Machine-learning estimates, not calculations

With ML-estimated DFT-HSE06, we obtain for the complex formed by the lithium interstitial and silicon-site beryllium in zinc blende carborundum (remark: shallow levels aren't counted) an acceptor ionization energy (0/-) of 0.56 eV.

Calculations on the complex formed by the lithium interstitial and the copper interstitial in monoclinic hafnium dioxide with ML-DFT-HSE06 (remark: shallow levels aren't counted) yield a (4+/3+) transition level below the conduction band of 5.23 eV.

Calculations on the complex formed by the sodium interstitial and substitutional sulfur in diamond cubic elemental silicon in Fd-3m with surrogate DFT-HSE06 yield a binding energy E_b for S_Si (q = 0) + Na_i (q = +1) → (S_Si–Na_i) (q = +1) (isolated defects minus complex) of 0.68 eV.

With estimated DFT-r2SCAN, we obtain for gallium hopping between interstitial positions in corundum aluminium oxide (singly negative) a migration barrier of 1.58 eV.